# Estimates from a network trained on simulations for possibly hypothetical materials

We ran ML-HSE06 on Ca12HfMn3Al2Te12S8 [I-4] and found that its high-frequency relative permittivity is 5.6.